Machine-learning estimates, not calculations

| Compound | Theory | Remark | Work of separation [J/m²] |
|---|---|---|---|
| NaCl-type LaBi(100)/L12 PaIr$_{3}$(100) interface | ML-predicted r2SCAN+rVV10 | - | 2.66 |
| cubic ScAl$_{3}$(110)/trigonal BaZnO$_{2}$(10$\bar{1}$2) interface | ML-predicted r2SCAN+rVV10 | this method failed a lab check: work of separation | 2.28 |
| bct In(101)/cubic Li$_{2}$S(110) interface | ML-predicted r2SCAN+rVV10 | this method failed a lab check: work of separation | 0.45 |
| NaCl-type HgPo(110)/rhombohedral ZnSnF$_{6}$(01$\bar{1}$2) interface | ML-predicted r2SCAN+rVV10 | this method failed a lab check: work of separation | 0.38 |
| P-3m1 TiSe2(0001) on R-3m SmSI(0001) | ML-predicted r2SCAN+rVV10 | this method failed a lab check: work of separation | 0.16 |
| Mg(0001) on top of Sr-terminated SrZrO$_{3}$(010) | ML-predicted r2SCAN+rVV10 | this method failed a lab check: a work of adhesion's change between two substrates | 0.74 |
| cubic ScPt$_{3}$(110)/tetragonal FeNi(001) interface | ML-predicted r2SCAN+rVV10 | - | 4.36 |
| Cr(110) on Mo2B(101) (CuAl2 structure) | ML-predicted r2SCAN+rVV10 | this method has passed no lab check, and failed one on pairs that react | 4.3 |
| Au(001) on Re-ended ReB2(0001) (rhenium diboride structure) | ML-predicted r2SCAN+rVV10 | this method has passed no lab check, and failed one on pairs that react | 3.59 |
| orthorhombic ZnCl$_{2}$(010)/cubic PbSe(100) interface | ML-predicted r2SCAN+rVV10 | - | 0.63 |
| rhombohedral ZnTiO$_{3}$(0001)/hexagonal K$_{3}$As(0001) interface | ML-predicted r2SCAN+rVV10 | - | 1.16 |
| Ir(001) on top of N-terminated tungsten carbide-type TaN(10$\bar{1}$2) | ML-predicted r2SCAN+rVV10 | this method has passed no lab check, and failed one on pairs that react | 3.18 |